* CaCd3Bi8S16 (R-3m, no. 166): ML-r²SCAN bulk modulus K 51.1 GPa
* MgGaGeAs3 (Cc, no. 9): ML-r2SCAN+rVV10 electron effective mass 0.108 mₑ
* Al7BRu8O28 (P-1): ML-r2SCAN+U estimated E_gap 0.36 eV
* MgRh2 (P63/mmc, no. 194): ML-PBEsol with spin–orbit coupling electron-phonon resistivity at 300 K 33.3 μΩ-cm
* K3PaSi2O8 (P-3m1, no. 164): ML-r²SCAN bulk modulus K 64 GPa
* CdScAsSe (R3m, no. 160): ML-r2SCAN+rVV10 (remark: without LO-TO splitting) maximum zone-center phonon frequency (no LO-TO splitting) 263 cm⁻¹
* amorphous Mg37Si35Sr28 oxynitride with 8% N: ML-HSE06 (remark: a learned potential made the glass) estimated bandgap energy with band tails included 4.35 eV
* MnPt2Cu6 (P-31c, no. 163): ML-r²SCAN heat of formation -0.17 eV per atom
* ZrBi on amorphous SiO2: ML-r²SCAN (remark: a learned potential made the glass) ideal work of separation with unrelaxed surfaces 0.17 J m-2
* face-centered tetragonal indium metal, dilute-limit Co incorporation: ML-r²SCAN dissolution energy from the elemental solute 1.48 eV
* Sn3NbCo8 (R3m): ML-r²SCAN shear modulus 53 GPa
* Zr2CSe (P63/mmc, no. 194), neutral vacancy on the selenium sublattice, Se-rich conditions: ML-r²SCAN E_form 4.26 eV
* Cs2Sr2Ta3O10 (I4/mmm, no. 139): ML-r2SCAN+rVV10 bulk modulus K 93 GPa
* Ti2GaB (P63/mmc): ML-r²SCAN average linear thermal expansion coefficient at 300 K 8.3 ppm/°C
* ScZnAsO (P4/nmm): ML-G0W0 with spin-orbit coupling estimated E_gap 1.57 eV
* C12H36GaAt3O6S6 (R-3, no. 148): ML-r2SCAN+rVV10 heat of formation -0.35 eV per atom
* Fm-3m HfO2(110) on Fm-3m ZrB12(100): ML-r2SCAN+rVV10 (remark: this method failed a lab check) interface separation energy 2.37 J m-2
* BaB8C2N6 (Pnnm, no. 58): ML-r²SCAN static dielectric constant ε0 8.8
* crystalline PtSc on amorphous HfO2 with 4.5 O/nm² between them: ML-r²SCAN (remark: a learned potential made the glass) ideal work of separation with unrelaxed surfaces 4.01 J m-2
* Cu2Al2SeS3 (C2, no. 5), chromium dopant on a copper site: ML-r2SCAN with HSE06 band edges (remark: further charges may be stable) (0/1-) CTL above the VBM 2.64 eV
* TaSi2Br2 bilayer: ML-r2SCAN+rVV10 (remark: this method failed a lab check) separation work 0.269 J m-2
* HfZrW4C8 (Pm, no. 6): ML-r2SCAN+rVV10 heat of formation -0.24 eV per atom
* Pnma BeAl2O4(100) on P63/mmc InSe(0001): ML-r2SCAN+rVV10 with HSE06 band edges valence band discontinuity ΔEv (positive if higher in BeAl2O4) -1.00 eV
* ScCeTeO6 (P42nm, no. 102): ML-r2SCAN+rVV10 shear modulus 69 GPa